{"compound": "Rh3Se2", "space_group": "Cmcm", "system": "(130) surface", "method": "ML-r²SCAN+rVV10", "electron work function [eV]": 4.89}
{"compound": "Hf2Ga on InGaP2(110)", "method": "ML-r²SCAN with HSE06 band edges", "remark": "this method failed a lab check", "Φ_Bn [eV]": 0.73}
{"compound": "crystalline Ta3NbC4 gate electrode on a-Al2O3, with 4.5 O/nm² at the interface", "method": "ML-DFT (r2SCAN)", "remark": "a learned potential made the glass", "ideal work of separation with unrelaxed surfaces [J m⁻²]": 2.48}
{"compound": "Ca8Co3NiW12", "space_group": "P3m1", "system": "(01-12) face", "method": "ML-RPBE", "adsorption energy of atomic hydrogen at the GGA-RPBE level [eV]": -0.73}
{"compound": "Mg2NBr", "space_group": "P42/mcm", "system": "interstitial N", "method": "ML-r²SCAN with HSE06 band edges", "remark": "further charges may be stable", "ε(0/+1) − E_v [eV]": 1.86}
{"compound": "Cr4RuRh", "space_group": "F-43m", "method": "ML-DFT (r2SCAN)", "E_form [eV/atom]": 0.17}
{"compound": "Sr5Sb2Te3Se", "space_group": "Pbcn", "method": "ML-r²SCAN+rVV10", "hole effective mass m_h* [m_e]": 0.59}
{"compound": "NaP", "space_group": "P212121", "system": "Si_{P} defect", "method": "ML-DD-RSH-CAM", "remark": "further charges may be stable", "ε(−1/0) − E_v [eV]": 0.78}
{"compound": "β-AlIn0.25Ga0.75O3/β-Al1.5In0.5O3 interface on a (001) β-AlIn0.25Ga0.75O3 substrate", "method": "an ML model of a dielectric-dependent hybrid+SOC", "remark": "this method failed a lab check", "band offset CBM(second layer) − CBM(first layer) [eV]": 0.26}
{"compound": "PbSe", "space_group": "Cm", "system": "selenium–lead anti-site defect pair, charge: 0", "method": "ML-DFT (r2SCAN)", "energy cost of swapping two nearby atoms [eV]": 3.13}
{"compound": "crystalline AgIr gate electrode on a-ZrO2", "method": "ML-DFT (r2SCAN)", "remark": "a learned potential made the glass", "ideal work of separation with unrelaxed surfaces [J m⁻²]": 1.10}
{"compound": "CaSrPd4In2", "space_group": "P-6m2", "system": "calcium–strontium anti-site defect pair, charge: 0", "method": "ML-DFT (r2SCAN)", "energy cost of swapping two nearby atoms [eV]": 0.03}
{"compound": "Ti2InGe2", "space_group": "P4/mbm", "method": "ML-DFT (r2SCAN)", "bulk resistivity at room temperature [μΩ cm]": 76}
{"compound": "TiSi2(010) (Fddd)/orthorhombic RuGa2(010) interface", "method": "ML-r²SCAN+rVV10 with HSE06 band edges", "remark": "this method failed a lab check", "Φ_Bn [eV]": 0.67}
{"compound": "Dy(IO3)3", "space_group": "P21/c", "system": "Mg_{Dy} defect", "method": "ML-DD-RSH-CAM", "remark": "further charges may be stable; 4f levels left out", "ε(−1/0) − E_v [eV]": 1.73}
{"compound": "glassy B2O3-CaO-In2O3 (molar ratio 56.1:37.4:6.5)", "method": "ML-DFT (r2SCAN)", "remark": "a learned potential made the glass", "static dielectric constant": 7.16}